Estimates from a network trained on simulations for possibly hypothetical materials.

Q: What does ML-DFT-r2SCAN give for Ti2Pd3Cu2 (R-3)?
A: The reflectance at 550 nm is 50.8 %.

Task: estimate the ML-DFT-r2SCAN result for SrBaCuGe3 (Fmmm).
Answer: reflectance at 550 nm 43.3 %

Q: What does ML-DFT-r2SCAN give for NiPdZn (Pnnm)?
A: The reflectance at 550 nm is 60.1 %.

Q: What does ML-DFT-r2SCAN give for AgIn2Ga (Amm2)?
A: The reflectance at 550 nm is 83.1 %.

Task: estimate the ML-DFT-r2SCAN result for Ca2ScGe9 (R-3m).
Answer: reflectance at 550 nm 60.7 %

Q: What does ML-DFT-r2SCAN give for Ag2CuIn (I-4m2)?
A: The reflectance at 550 nm is 65.3 %.

Task: estimate the ML-DFT-r2SCAN result for YIn3Ni (P21/m).
Answer: reflectance at 550 nm 58.0 %

Task: estimate the ML-r²SCAN+rVV10 result for half-Heusler PrPtBi.
Answer: reflectance at 550 nm 51.8 %

Q: What does ML-DFT-r2SCAN give for Pd3Rh7 (Im-3m)?
A: The reflectance at 550 nm is 80.1 %.

Q: What does ML-DFT-r2SCAN give for HfRu3Rh2 (P-3m1)?
A: The reflectance at 550 nm is 68.3 %.

Q: What does ML-DFT-r2SCAN give for Mg5RhAg4 (P-1)?
A: The reflectance at 550 nm is 66.2 %.

Q: What does ML-DFT-r2SCAN give for Ca9Lu8Bi3Au16 (P3m1)?
A: The reflectance at 550 nm is 51.8 %.

Task: estimate the ML-DFT-r2SCAN result for Mg8RhNi2 (Immm).
Answer: reflectance at 550 nm 58.2 %

Q: What does ML-DFT-r2SCAN give for La2SrMgAu (P4/mmm)?
A: The reflectance at 550 nm is 62.1 %.

Task: estimate the ML-DFT-r2SCAN result for Mg2Sc2Nb3InN8 (P31m).
Answer: reflectance at 550 nm 30.0 %

Task: estimate the ML-DFT-r2SCAN result for MgIrGa (P-6m2).
Answer: reflectance at 550 nm 52.9 %